ML-DFT (r2SCAN) gives AgLaIn₄ in Immm a θ_Debye of 212 K.
ML-DFT (r2SCAN) gives Rb₂Na₂As₂O₇ in P1̄ a θ_Debye of 294 K.
ML-DFT (r2SCAN) predicts that Hf₃NbZr₂N₂ in P3m1 has a θ_Debye of 378 K.
ML-DFT (r2SCAN) predicts that LiAu3Ga3 in R-3 has a θ_Debye of 216 K.
ML-DFT (r2SCAN) predicts that CeMg₅In₇ in Imm2 has a θ_Debye of 220 K.
ML-DFT (r2SCAN) predicts that Cu₄Ag₄Al in I4/mmm has a θ_Debye of 265 K.
ML-DFT (r2SCAN) gives ZrPd₆Au in P4/mmm a θ_Debye of 290 K.
ML-DFT (r2SCAN) predicts that LaNi₃CoB in P6/mmm has a θ_Debye of 379 K.
ML-DFT (r2SCAN) predicts that Mg₂Zn₂Ga₃ in C2/m has a θ_Debye of 237 K.
ML-r2SCAN+rVV10 gives ErSeF in Pmmn a θ_Debye of 248 K.
ML-r2SCAN+rVV10 gives Ba₃In₂Sb₄ in C2/m a θ_Debye of 160 K.
ML-r2SCAN+rVV10 predicts that LiScTe₂ in I4̄2d has a θ_Debye of 133 K.